Read every value below as a machine-learned estimate of what the stated method would give, not as a calculation or measurement. Some random noise has been added.

With exchange and correlation described by surrogate HSE06, the complex binding energy (sum of the two neutral formation energies minus that of the neutral pair) for interstitial W as a nearest neighbour of a single Co atom replacing Si in SiGe is 2.3 eV.
Here the relaxed separation energy per unit area for Bi(0001) bonded to CoSi2(110) (fluorite structure) with 1.57 ML of Mn in between (remark: this method has passed no lab check, and failed one on pairs that react) is given by surrogate r2SCAN+rVV10 as about 1.41 J/m².
Based on surrogate r2SCAN, the separation energy per unit area (after relaxation, impurity kept on the side that minimizes the energy) for an interface holding 8.9e14 atoms/cm² of Cl between Rh(001) and CaF2(111) (fluorite structure) (remark: not checked against measurements) is estimated at about 0.1 J/m2.
Modelling the As-on-Zn substitution as a nearest neighbour of a single Y atom replacing Zn in zinc-blende ZnS with surrogate HSE06, one finds that the neutral-pair binding energy is about 0.5 eV.
According to surrogate HSE06, the binding energy (neutral pair relative to its separate neutral parts, positive if bound) for Ge (Fd-3m) containing the O_i defect and the Fe_i defect as nearest neighbours equals 0.33 eV.
In the case of Sn(100) in contact with Ti-ended Ti3SiC2(0001) (312 MAX structure) across an interface containing O at an areal density of 10.3 nm^-2 (remark: not checked against measurements), the relaxed interfacial work of separation from surrogate r2SCAN is 0.4 J/m².
Within surrogate HSE06, the defect-pair binding energy for a complex of an interstitial S atom and an interstitial N atom at nearest-neighbour separation in BAs (F-43m) (remark: all defects neutral) comes to 2.0 eV.
Note that the surrogate HSE06 neutral binding energy (referenced to the two isolated neutral defects, positive if pairing is favoured) for the 1NN complex of the Cl_P substitutional defect with Co substituting for Ga in GaP is 0.5 eV.
If surrogate r2SCAN is used for the Se_Si substitutional defect sitting between the amorphous Al2Mg2O5 film and the Si(001) surface (remark: an idealized interface; a learned potential made the glass), the resulting segregation energy per dopant atom is -0.8 eV.
With surrogate HSE06, the pair dissociation energy (energy needed to split the neutral pair into isolated neutral defects) for a pair of adjacent defects in silicon comprising the Cr-on-Si substitution and a single C atom replacing Si is 0.9 eV.
Here the binding energy (cost of moving the two defects far apart, all species neutral) for the nearest-neighbour pair of one C atom in place of a host O atom and the B interstitial in La2O3 is given by surrogate HSE06 as 6.4 eV.
The surrogate HSE06 result for the defect-defect binding energy of the nearest-neighbour configuration of a single Cl interstitial and one Co atom in an interstitial position in β-Ga2O3 (remark: all defects neutral) is about 3.1 eV.
System: Se substituting for Si at the interface of Si(001) with an overlayer of Pt3Sn (remark: an idealized interface); functional: surrogate r2SCAN; interface segregation energy: -1.7 eV.
